Surrogate-model predictions for real and hypothetical materials.

According to ML-DFT (r2SCAN), Ti6Sn2CN [P4/mmm] has a reflectance (dip in reflectance) of 43.5 %. According to ML-DFT (r2SCAN), La4IrZn2 intermetallic [C2/m, No. 12] has a reflectance (dip in reflectance) of 45.1 %. According to ML-DFT (r2SCAN), Mo5SiP4 [P-421m, No. 113] has a reflectance (dip in reflectance) of 46.0 %. At the ML-DFT (r2SCAN) level, yttrium platinum telluride (Y5PtTe4) [I4/mmm, No. 139] shows a reflectance (dip in reflectance) of 20.0 %. According to ML-DFT (r2SCAN), scandium iridium sodium arsenide (Sc2IrNa3As4) [P-4m2, No. 115] has a reflectance (dip in reflectance) of 31.5 %. At the ML-DFT (r2SCAN) level, La4CTe2S [P2/m, No. 10] shows a reflectance (dip in reflectance) of 20.1 %. At the ML-DFT (r2SCAN) level, La3Ir4P4 [Immm] shows a reflectance (dip in reflectance) of 41.3 %. According to ML-DFT (r2SCAN), ZrAgInGa intermetallic [Pc, No. 7] has a reflectance (dip in reflectance) of 49.3 %. According to ML-DFT (r2SCAN), Au3Rh2PdSn5Zn4 [R-3m, No. 166] has a reflectance (dip in reflectance) of 52.4 %. At the ML-DFT (r2SCAN) level, YPdIrIn intermetallic [F-43m, No. 216] shows a reflectance (dip in reflectance) of 36.9 %. At the ML-DFT (r2SCAN) level, iridium gallium silicide (Ir2Ga2Si) [P-3m1, No. 164] shows a reflectance (dip in reflectance) of 35.7 %. According to ML-DFT (r2SCAN), Hf9Al9Zn2Ru4 intermetallic [P2221, No. 17] has a reflectance (dip in reflectance) of 50.7 %. At the ML-DFT (r2SCAN) level, TbMnSn intermetallic [P-62m, No. 189] shows a reflectance (dip in reflectance) of 42.5 %. At the ML-r2SCAN+rVV10 level, Au4Bi [R-3m] shows a reflectance (dip in reflectance) of 58.6 %. According to ML-DFT (r2SCAN), Sr2Zn3SnGa4 intermetallic [P-4m2, No. 115] has a reflectance (dip in reflectance) of 54.9 %. At the ML-DFT (r2SCAN) level, SrZn3Sn3 intermetallic [R-3m, No. 166] shows a reflectance (dip in reflectance) of 57.4 %.